# Predictions of a model fitted to DFT

Crystal	Symmetry	System	Theory	Remark	Result
silver containing dissolved chlorine at 650 kelvin	-	-	ML-DFT-r2SCAN	-	Gibbs energy of GB segregation -0.49 eV
In(101) on B-ended VB2(0001) (aluminium diboride structure)	-	-	ML-r2SCAN+rVV10	this method failed a lab check	separation work 1.88 J/m2
AlMg3N2 (aluminum magnesium nitride)	P6_3/mmc	-	ML-DFT-r2SCAN	-	heat of formation -0.75 eV/atom
HfSi2 on GaN(0001)	-	-	ML-r2SCAN with HSE06 band edges	this method failed a lab check	n-type barrier height 0.28 eV
stannite Ag2CdSnS4	-	indium on the cadmium site (InCd)	ML-DFT-HSE06	further charges may be stable	E(+/0) - E_VBM 1.28 eV
GaAsO4	P3_121	chromium on the gallium site (CrGa), in the growth regime where the defect forms most readily	ML-r2SCAN with HSE06 band edges	further charges may be stable	formation energy ΔE_f with the Fermi level at the center of the bandgap 0.89 eV
amorphous Ge26S32Se42	-	-	ML-r2SCAN+D3	a learned potential made the glass	estimated bandgap without tail states 2.02 eV
Li5AlTe4 (lithium aluminum telluride)	P2_1/m	-	ML-DFT-r2SCAN	-	ε_elec from r2SCAN 5.14
ScHfPuSi2 (scandium hafnium plutonium silicide)	Imm2	(0 1 0) surface plane	ML-DFT-r2SCAN	-	workfunction 3.39 eV
Tb9Sb5O5	P4/n	-	ML-DFT-r2SCAN	4f levels left out	estimated VBM–CBM gap 0.00 eV
YHf3O3N3	R-3	-	ML-DFT-r2SCAN	-	estimated VBM–CBM gap 3.04 eV
H28C31N3ClO7	Cm	-	ML-r2SCAN+rVV10	-	effective hole mass 12.7 m_0